Surrogate-model predictions for possibly hypothetical materials

We ran ML-r2SCAN on an amorphous SiO₂/HfO₂ stack with an oxide layer whose cations are 75% samarium and 25% carbon (remark: a learned potential made the glass; this method failed a lab check; the HfO2 is largely crystalline) and found that its shift in threshold voltage is -0.465 V.
We ran ML-r2SCAN on the (010) surface of Pt2Cu2Zn7 (space group Imm2) and found that its work function is 4.52 eV.
We ran ML-r2SCAN+rVV10 with HSE06 band edges on the ruthenium (0001) (P6₃/mmc)/Mg₂NF (001) (I4₁/amd) contact, lattice match 3 (remark: this method failed a lab check) and found that its barrier height ΦBn is 1.71 eV.
We ran ML-RPBE on the (111) surface plane of cubic Ru₂La (space group #227) and found that its DFT (RPBE) adsorption energy for H* is -0.59 eV.
When triclinic NaGeTe₂ (space group #2) is calculated with ML-DD-r2SCANH with spin-orbit coupling, the estimated bandgap energy is 1.39 eV.
We ran ML-r2SCAN on rhombohedral RbBO₂ (space group #167) and found that its high-frequency dielectric constant ε∞ is 2.35.
We ran ML-r2SCAN on rhombohedral Sc₉As₅Se₃ (space group #166) and found that its estimated bandgap energy is 0.00 eV.
We ran ML-r2SCAN on trigonal Au₂PdNiCo₂Sr (space group #143) and found that its modulus of rigidity is 35.8 GPa.
When KEuGeS4 (space group P21) is calculated with ML-r2SCAN+rVV10, the bulk modulus B0 is 25.8 GPa.
We ran ML-HSE06 on substitutional Sn on the Te site (Sn_Te) in rhombohedral Y₂TeS₂ (space group #160) (remark: further charges may be stable) and found that its (0/-1) defect level above the top of the valence band is 1.36 eV.
We ran ML-r2SCAN on Nb3Sn on c-BN(110) and found that its γ_int is 3.40 J/m².
When the Zn_Pd–Pd_Zn double antisite in cubic ZnPd (space group #198) (charge: 0) is calculated with ML-r2SCAN, the formation energy of a close antisite pair is 1.20 eV.